# Properties predicted by machine learning (not first-principles results)

At the ML-r²SCAN+rVV10 with HSE06 band edges level, thulium replacing indium in orthorhombic InGaAlSb3 (Imm2, #44) (at the defect's most favorable μ limit) (remark: further charges may be stable) shows a midgap formation energy of 1.90 eV.
At the ML-r²SCAN with HSE06 band edges level, magnesium replacing indium in orthorhombic AgBi2InS5 (Cmc2_1, #36) (at the defect's most favorable μ limit) (remark: further charges may be stable) shows a midgap formation energy of -0.06 eV.
At the ML model of the study of a defect (r²SCAN, against HSE06's band edges) level, an oxygen self-interstitial in monoclinic Pb2Gd22O35 (P2/m, #10) (remark: further charges may be stable) shows a ΔEf of the defect at midgap under optimal growth conditions for its formation of -0.25 eV.
At the ML-r²SCAN+rVV10 with HSE06 band edges level, interstitial Bi in BaBi2Se4 (Cccm) (in the growth that favours it most) (remark: further charges may be stable) shows a midgap formation energy of 0.41 eV.
At the ML model of the study of a defect (r²SCAN, against HSE06's band edges) level, magnesium replacing copper in monoclinic Cu6Zn3Sn3Se4S8 (Cm, #8) (remark: further charges may be stable) shows a ΔEf of the defect at midgap under optimal growth conditions for its formation of 0.51 eV.
At the ML-r²SCAN with HSE06 band edges level, silicon replacing arsenic in monoclinic GaAl2As3 (Cc, #9) (at the defect's most favorable μ limit) (remark: further charges may be stable) shows a midgap formation energy of 0.57 eV.
At the ML-r²SCAN with HSE06 band edges level, Pd on Zn's site in ZnSiO3 (C2/c) (in the growth that favours it most) (remark: further charges may be stable) shows a midgap formation energy of 1.05 eV.
At the ML-r²SCAN with HSE06 band edges level, nickel replacing copper in kesterite Cu2BeSnSe4 (at the defect's most favorable μ limit) (remark: further charges may be stable) shows a midgap formation energy of 0.57 eV.
According to ML-r²SCAN with HSE06 band edges, interstitial Ga in LaGaO3 (Pnma) (in the growth that favours it most) (remark: further charges may be stable) has a midgap formation energy of 4.18 eV.
According to ML-r²SCAN+rVV10 with HSE06 band edges, nitrogen replacing tellurium in cubic strontium monotelluride (Fm-3m, #225) (at the defect's most favorable μ limit) (remark: further charges may be stable) has a midgap formation energy of 2.19 eV.
According to an ML model of the study of a defect (r²SCAN, against HSE06's band edges), interstitial hydrogen in orthorhombic CuSiAsS (Pmn2_1, #31) (remark: further charges may be stable) has a ΔEf of the defect at midgap under optimal growth conditions for its formation of 1.69 eV.
According to ML-r²SCAN with HSE06 band edges, Te on O's site in Ba3Hf2Sc4O13 (P2/c) (in the growth that favours it most) (remark: further charges may be stable) has a midgap formation energy of 3.18 eV.
At the ML-r²SCAN with HSE06 band edges level, a silicon vacancy in monoclinic Cu2BaSiS4 (Pc, #7) (at the defect's most favorable μ limit) (remark: further charges may be stable) shows a midgap formation energy of 1.74 eV.
According to ML-r²SCAN with HSE06 band edges, chlorine replacing sulfur in orthorhombic BaRh2Ge4S6 (Pbca, #61) (at the defect's most favorable μ limit) (remark: further charges may be stable) has a midgap formation energy of 0.81 eV.
At the ML-r²SCAN with HSE06 band edges level, a germanium self-interstitial in tetragonal Sr2BeGe2O7 (P-42_1m, #113) (at the defect's most favorable μ limit) (remark: further charges may be stable) shows a midgap formation energy of 2.87 eV.
According to ML-r²SCAN with HSE06 band edges, lead replacing bismuth in trigonal Bi2In4S9 (P-3c1, #165) (at the defect's most favorable μ limit) (remark: further charges may be stable) has a midgap formation energy of 0.16 eV.